Machine-learning estimates, not calculations

ScPt3(110)/TiSb2(101) interface / surrogate r2SCAN+rVV10 / work of separation W_sep 3.25 J/m2